Surrogate-model predictions

Crystal & Space group & Case & Method & Migration barrier [eV] \\
\hline
GaAs & F-43m & vacancy-assisted diffusion of substitutional sulfur on arsenic sites, zinc-blende, net charge 0 & surrogate r2SCAN meta-GGA & 2.56 \\
BeO & P63mc & vacancy-assisted diffusion of substitutional yttrium on beryllium sites, wurtzite, singly negative & surrogate r2SCAN meta-GGA & 2.45 \\
BAs & F-43m & Bi migration by the interstitial mechanism, zinc-blende, charge +3 & ML-predicted r2SCAN meta-GGA & 2.43 \\
Al2O3 & R-3c & Co_i diffusion, corundum, net charge 0 & ML-HSE06 hybrid DFT & 1.7 \\
HfSiO4 & I41/amd & S migration by the interstitial mechanism, zircon-type, charge 0 & ML-predicted r2SCAN meta-GGA & 0.49 \\
ZrO2 & P21/c & Co_i diffusion, monoclinic, singly positive & surrogate r2SCAN meta-GGA & 2.84 \\
InGaAs2 & P-4m2 & Ni_i diffusion, ordered zinc-blende, doubly positive & surrogate r2SCAN meta-GGA & 0.59 \\
SnO2 & P42/mnm & vacancy-assisted diffusion of substitutional arsenic on tin sites, rutile, triply negative & ML-r2SCAN meta-GGA & 2.7 \\
ZnSe & F-43m & vacancy-assisted diffusion of substitutional carbon on selenium sites, zinc-blende, doubly positive & ML-predicted HSE06 hybrid DFT & 1.82 \\
CoSi2 & Fm-3m & He_i diffusion, fluorite-type & surrogate r2SCAN meta-GGA & 0.32 \\
MgO & Fm-3m & Cl_i diffusion, rock-salt, singly positive & surrogate r2SCAN meta-GGA & 1.43 \\
ZnS & F-43m & vacancy-assisted diffusion of substitutional lutetium on zinc sites, zinc-blende, singly negative & ML-estimated r2SCAN meta-GGA & 1.59 \\
TiSi2 & Fddd & vacancy-assisted diffusion of substitutional tellurium on titanium sites, C54 & ML-predicted r2SCAN meta-GGA & 4.22 \\
Cu2O & Pn-3m & P migration by the interstitial mechanism, cuprite, charge -1 & surrogate r2SCAN meta-GGA & 0.8 \\
SiC & P63mc & vacancy-assisted diffusion of substitutional arsenic on carbon sites, 4H, singly positive & ML-predicted r2SCAN meta-GGA & 5.28 \\
HfO2 & Pca21 & N_i diffusion, polar orthorhombic, triply negative & surrogate r2SCAN meta-GGA & 1.25 \\